A fitted model's guesses for known or invented materials (not first-principles results):

When VMoPt6 (Pmm2) is calculated with ML-r2SCAN, the formation energy is -0.42 eV/atom.
We ran ML-r2SCAN+rVV10 on HgAl2SnP4 (P21212) and found that its formation energy is -0.34 eV/atom.
When Sn5Bi2S8 (C2/m) is calculated with ML-r2SCAN+rVV10, the formation energy is -0.43 eV/atom.
We ran ML-r2SCAN+rVV10 on CuSiB6 (Cmce) and found that its formation energy is 0.02 eV/atom.
We ran ML-r2SCAN on CeZn2Sn2 (Pm) and found that its formation energy is -0.39 eV/atom.
When KBaBiNbO6 (F-43m) is calculated with ML-r2SCAN, the formation energy is -2.35 eV/atom.
We ran ML-r2SCAN on Y6Pt5Hg (C2/c) and found that its formation energy is -1.17 eV/atom.
When Pb2PdRhF8 (C2/m) is calculated with ML-HSE06, the formation energy is -1.87 eV/atom.
We ran ML-PBE0 on NiSr2S3 (P-3m1) and found that its formation energy is -1.67 eV/atom.
When FeSc2RuTe6 (P-4) is calculated with ML-r2SCAN+rVV10, the formation energy is -0.68 eV/atom.
We ran ML-r2SCAN+rVV10 on CsThRh4Ge4 (P4/mmm) and found that its formation energy is -0.69 eV/atom.
When SeMnO4 (Cmmm) is calculated with ML-r2SCAN, the formation energy is -1.09 eV/atom.
We ran ML-r2SCAN on W(SO3)2 (P21/c) and found that its formation energy is -1.49 eV/atom.
When HfCrZn2 (R3m) is calculated with ML-r2SCAN, the formation energy is -0.12 eV/atom.
When LiSnBi2Sb (R-3m) is calculated with ML-r2SCAN+rVV10, the formation energy is -0.12 eV/atom.
When In8PAs7 (F-43m) is calculated with ML-HSE06+D3, the formation energy is -0.31 eV/atom.
When Sr12P4O19 (Pmm2) is calculated with ML-r2SCAN, the formation energy is -2.97 eV/atom.
When TlBe2F5 (C2/c) is calculated with ML-r2SCAN, the formation energy is -3.14 eV/atom.
We ran ML-r2SCAN on BaMnIn26P26 (F-43m) and found that its formation energy is -0.39 eV/atom.
We ran ML-HSE06+D3 on Rb2Li2SeS (Pmma) and found that its formation energy is -1.33 eV/atom.
When Ho4PdGa (C2/m) is calculated with ML-r2SCAN, the formation energy is -0.55 eV/atom.
When NiAgAs8Pd7Pb7 (R-3) is calculated with ML-r2SCAN, the formation energy is -0.25 eV/atom.
We ran ML-r2SCAN on Ni16ZnGe15 (Pm) and found that its formation energy is -0.25 eV/atom.
When NaSrTiSbO6 (R3m) is calculated with ML-HSE06, the formation energy is -2.42 eV/atom.